Surrogate-model predictions

Within estimated r2SCAN+rVV10, P2_13 CoSi(111) deposited on P6_3/mmc Ti2InN(0001) is found to have a work of separation of 5.13 J/m^2.